Machine-learning estimates, not calculations

Crystal	Space group	System	Functional	Result
low quartz (silicon dioxide)	-	Cd_Si-B_Si complex	ML-predicted DFT-HSE06	binding energy (positive if they attract) (B_Si(0) + Cd_Si(0) → B_Si–Cd_Si(0)) 1.72 eV
3C-SiC	F-43m	B on Si's site next to interstitial Cl	estimated DFT-HSE06	binding energy (positive if they attract) (B_Si(-1) + Cl_i(+1) → B_Si–Cl_i(0)) 2.03 eV
wurtzite zinc(II) oxide	#186	vanadium at an interstitial site neighboring Sn on the Zn site	ML-predicted DFT-HSE06	binding energy (positive if they attract) (Sn_Zn(+1) + vanadium_i(+1) → Sn_Zn–vanadium_i(+2)) -0.16 eV
monoclinic zirconium dioxide	-	N_O-Li_Zr complex	ML-estimated DFT-HSE06	binding energy (positive if they attract) (Fermi level at the host's own trapped hole's level) 2.94 eV
zinc-blende ZnS	F-43m	Ca on Zn's site next to Mg on Zn's site	ML-predicted DFT-HSE06	binding energy (positive if they attract) (between neutral defects) 0.02 eV
HfO2	Pca21	Ag migration by the interstitial mechanism, polar orthorhombic, charge -1	ML-estimated DFT-r2SCAN	migration barrier 1.22 eV
α-aluminum oxide	-	Sr_Al-Be_Al complex	surrogate DFT-HSE06	binding energy (positive if they attract) (Be_Al(0) + Sr_Al(-1) → Be_Al–Sr_Al(-1)) 0.98 eV
hexagonal germania	-	Co_i-Ta_Ge complex	ML-DFT-HSE06	binding energy (positive if they attract) (between neutral defects) 1.82 eV
orthorhombic disilicon dinitride oxide	-	Te–vacancy pair moving on the N sublattice, charge state +2	ML-predicted DFT-r2SCAN	migration barrier 4.32 eV
wurtzite aluminum nitride	#186	C_i-W_Al complex	ML-DFT-HSE06	binding energy (positive if they attract) (W_Al(+1) + C_i(0) → W_Al–C_i(+1)) 2.25 eV
bixbyite yttria	-	Ta_Y-Mo_Y complex	ML-predicted DFT-HSE06	binding energy (positive if they attract) (Mo_Y(-2) + Ta_Y(0) → Mo_Y–Ta_Y(-2)) 0.93 eV
hexagonal gallium(III) nitride	-	Be_i-Sr_Ga complex	surrogate DFT-HSE06	binding energy (positive if they attract) (Sr_Ga(-1) + Be_i(+2) → Sr_Ga–Be_i(+1)) 1.54 eV